Estimates, from a fitted model

ML-estimated mean atomic volume [Å³]:
Gd2H5, 11.25
Hf3Cs2Cl12O (R-3m, rhombohedral), 28.4
AlHoSe3, 25.7
CuHf3O, 15.92
NdSc2Ge2, 22.2
SrK3S3, 30.0
CuAlP2S6 (Cc), 20.1
SiWO4, 10.67
CrCsH2NO3, 14.77
Ni2Li2B12O21, 8.81
Sb3Pd, 24.7
FeKAs2O7 (P-1, triclinic), 14.09
K6InP3S14, 26.7
CsNiC2N4HS2, 18.59
AgTe3Cl, 29.7
CuGa2H6ClO7, 9.75
YGa3, 19.26
Co3LaSrO7, 11.66
MnS4N4Cl3, 21.8
ReCu3Al6O14, 9.95
CsSm0.2Y0.8GeSe4, 30.9
KGePS4, 25.6
Ca2O, 24.9
CdHf4H3Br2N2, 14.80
TiRbCl3, 26.2
CaC7I3, 24.0
ordered Sr0.5Ca0.5YSiN3, 13.85
Ca2Tb1.6Bi0.4O5, 14.74
Br4SnSe4O13, 18.94
AuZrEu, 25.2
Cr6VCu4Ba3O, 19.73
ZrP2S6, 24.3